Estimated by a model fitted to DFT

ML-estimated r²SCAN+rVV10 predicts that the Cu(001)/CaF₂(110) (fluorite type) interface (remark: this method failed a lab check: a work of adhesion's change between two substrates) has a work of interfacial separation per unit area of 0.5 J m-2.

ML-estimated r²SCAN+rVV10 predicts that tetragonal CsAgO(110)/tetragonal Cs₂HgO₂(001) has an interface separation energy of 0.3 J m-2.